Values estimated by a neural network for known or invented materials (not simulated directly)

Compound; Theory; Remark; Result
amorphous Ge0.7Nd0.3O1.85 on GaAs; ML-r2SCAN with hybrid band edges; "a learned potential made the glass; this method failed a lab check; 4f levels left out"; conduction-band edge of Ge0.7Nd0.3O1.85 above that of GaAs 1.12 eV
amorphous Hf0.6Si0.4O1.22N0.52 on Ge; ML-r2SCAN with hybrid band edges; "a learned potential made the glass; this method failed a lab check"; conduction-band edge of Hf0.6Si0.4O1.22N0.52 above that of Ge 2.50 eV